At the ML-r2SCAN meta-GGA level, the (110) surface of Ca2Au2Sn in Immm shows a half the trace of the surface stress tensor (tensile positive) of 0.9 N/m.
According to ML-r2SCAN meta-GGA, a (103)-oriented surface of Co2ZrC3 in Immm has a half the trace of the surface stress tensor (tensile positive) of 2.4 N/m.
At the ML-r2SCAN meta-GGA level, the (01-18) surface of Ba2Zn(BO3)2 in R-3m shows a half the trace of the surface stress tensor (tensile positive) of 0.4 N/m.
At the ML-r2SCAN meta-GGA level, a (010)-oriented surface of PtGa3 in P1 shows a half the trace of the surface stress tensor (tensile positive) of 0.9 N/m.
At the ML-r2SCAN meta-GGA level, a (100)-oriented surface of Ba3Ta9VSn2O32 in Pna2_1 shows a half the trace of the surface stress tensor (tensile positive) of 1.0 N/m.
According to ML-r2SCAN+rVV10, a (110)-oriented surface of TiSi2O6 in I23 has a half the trace of the surface stress tensor (tensile positive) of 0.1 N/m.
According to ML-r2SCAN+rVV10, the (100) surface of Ba6Ni3O in Cmc21 has a half the trace of the surface stress tensor (tensile positive) of 0.3 N/m.
At the ML-r2SCAN meta-GGA level, a (10-11)-oriented surface of Mn in P6_3/mmc shows a half the trace of the surface stress tensor (tensile positive) of 0.5 N/m.
According to ML-r2SCAN meta-GGA, a (010)-oriented surface of SrPd4 in C2/m has a half the trace of the surface stress tensor (tensile positive) of 1.3 N/m.
At the ML-r2SCAN meta-GGA level, the (010) surface of Ho(TeO3)N in P-1 shows a half the trace of the surface stress tensor (tensile positive) of 0.9 N/m.
According to ML-r2SCAN meta-GGA, a (010)-oriented surface of BiScO2 in P-1 has a half the trace of the surface stress tensor (tensile positive) of 0.6 N/m.
According to ML-r2SCAN meta-GGA, a (101)-oriented surface of BaYV2O5 in P4/mmm has a half the trace of the surface stress tensor (tensile positive) of 1.2 N/m.